Approximate values from a learned model for materials that may not exist

With ML-r2SCAN+rVV10 with HSE06 band edges, we obtain for a LaRh(010)/Ca2Ga2O5(010) Schottky contact, lattice match 2 (remark: this method failed a lab check) a hole barrier of 3.55 eV. Calculations on Zr2RuGa2 [C2/m] with ML-r2SCAN yield an absorption of a small sphere in water (400 to 700 nm) of 14.5 μm²/μm³. Calculations on V3TaC2N2 [P1] with ML-r2SCAN yield a Young's modulus of 499 GPa. Calculations on SrCa2P2O8 [R-3] with ML-r2SCAN yield an ionic permittivity of 11.7. Calculations on Si2OsSe2Cl [P-1] (at 300 K) with ML-r2SCAN yield a median free path (heat carriers) of 75 nm. Calculations on KAgAl2F8 [Amm2] with ML-r2SCAN yield a density of 3.70 g/cm³. Calculations on Cu5Au6 [Immm] with ML-LDA yield a Young's modulus of 106 GPa. With ML-r2SCAN, we obtain for ZrZnAs2 [Pmm2] a states at Fermi level with spin-orbit coupling of 0.251 per eV per atom.